Estimates from a network trained on simulations for materials that may not exist (not calculations)

Formula  Space group  Functional  Largest atomic moment [μB]
Cs7SrMn7H45Pd7Pt  P212121  ML-r2SCAN  3.78
hexagonal Co3AlB2  P6/mmm  ML-r2SCAN  0.54